Predictions of a model fitted to DFT for known or invented materials.

Task: estimate the ML-r2SCAN+rVV10 result for amorphous Ga12Se88 (remark: a learned potential made the glass).
Answer: gravimetric density 4.3 g/cm3

Task: estimate the ML-r2SCAN+rVV10 result for Si0.62Zr0.38O1.36N0.43 glass (remark: a learned potential made the glass).
Answer: gravimetric density 3.7 g/cm3

Q: What does ML-r2SCAN+rVV10 give for Si0.76B0.24O0.9N0.65 glass (remark: a learned potential made the glass)?
A: The gravimetric density is 2.5 g/cm3.

Task: estimate the ML-DFT (r2SCAN) result for B45Cu31Ni18Ge6 glass (remark: a learned potential made the glass).
Answer: gravimetric density 6.9 g/cm3

Task: estimate the ML-r2SCAN+rVV10 result for Ge60Te23Se13Si4 glass (remark: a learned potential made the glass).
Answer: gravimetric density 5.1 g/cm3

Task: estimate the ML-r2SCAN+rVV10 result for amorphous Y70W25La5 oxide (remark: a learned potential made the glass).
Answer: gravimetric density 5.9 g/cm3

Q: What does ML-r2SCAN+rVV10 give for Ge0.83B0.17O0.84N0.72 glass (remark: a learned potential made the glass)?
A: The gravimetric density is 4.1 g/cm3.

Q: What does ML-r2SCAN+rVV10 give for amorphous In53Zr21Ta20Ti6 oxide (remark: a learned potential made the glass)?
A: The gravimetric density is 6.8 g/cm3.

Task: estimate the ML-r2SCAN+rVV10 result for amorphous Hf76Ti16Ba8 oxide (remark: a learned potential made the glass).
Answer: gravimetric density 8.2 g/cm3

Q: What does ML-r2SCAN+rVV10 give for Bi2O3-doped TiO2 glass (22.7 mol% Bi2O3) (remark: a learned potential made the glass)?
A: The gravimetric density is 6.1 g/cm3.

Task: estimate the ML-r2SCAN+rVV10 result for TeO2-Bi2O3-ZrO2-HfO2 glass (19.8 mol% Bi2O3, 18 mol% ZrO2 and 9.6 mol% HfO2, balance TeO2) (remark: a learned potential made the glass).
Answer: gravimetric density 6.7 g/cm3

Q: What does ML-r2SCAN+rVV10 give for SiO2-P2O5-Bi2O3 glass (23.2 mol% P2O5 and 5.8 mol% Bi2O3, balance SiO2) (remark: a learned potential made the glass)?
A: The gravimetric density is 2.9 g/cm3.

Task: estimate the ML-r2SCAN+rVV10 result for SiO2-Ta2O5-Al2O3 glass (23.3 mol% Ta2O5 and 13.7 mol% Al2O3, balance SiO2) (remark: a learned potential made the glass).
Answer: gravimetric density 4.3 g/cm3

Q: What does ML-r2SCAN+rVV10 give for Se43S27Si15Te15 glass (remark: a learned potential made the glass)?
A: The gravimetric density is 3.6 g/cm3.

Task: estimate the ML-r2SCAN+rVV10 result for Te79As14Si7 glass (remark: a learned potential made the glass).
Answer: gravimetric density 5.4 g/cm3

Q: What does ML-r2SCAN+rVV10 give for amorphous Si19Se50S31 (remark: a learned potential made the glass)?
A: The gravimetric density is 3.0 g/cm3.

Q: What does ML-DFT (r2SCAN) give for glassy Co95Zn5 (remark: a learned potential made the glass)?
A: The gravimetric density is 8.8 g/cm3.

Task: estimate the ML-r2SCAN+rVV10 result for Si0.62B0.32Al0.06O0.74N0.71 glass (remark: a learned potential made the glass).
Answer: gravimetric density 2.5 g/cm3

Q: What does ML-r2SCAN+rVV10 give for Y2O3-ZrO2 glass (47.3 mol% ZrO2, balance Y2O3) (remark: a learned potential made the glass)?
A: The gravimetric density is 5.2 g/cm3.

Q: What does ML-r2SCAN+rVV10 give for Se47Ge42Te11 glass (remark: a learned potential made the glass)?
A: The gravimetric density is 4.7 g/cm3.

Task: estimate the ML-r2SCAN+rVV10 result for amorphous Ge26As50Te24 (remark: a learned potential made the glass).
Answer: gravimetric density 5.1 g/cm3

Task: estimate the ML-r2SCAN+rVV10 result for Ta2O5-SiO2-TeO2 glass (28.3 mol% SiO2 and 14.2 mol% TeO2, balance Ta2O5) (remark: a learned potential made the glass).
Answer: gravimetric density 6.4 g/cm3

Q: What does ML-r2SCAN+rVV10 give for SnO2-Ga2O3-ZnO glass (23.5 mol% Ga2O3 and 18.5 mol% ZnO, balance SnO2) (remark: a learned potential made the glass)?
A: The gravimetric density is 6.1 g/cm3.

Q: What does ML-DFT (r2SCAN) give for Co51B28Si17Hf4 glass (remark: a learned potential made the glass)?
A: The gravimetric density is 7.7 g/cm3.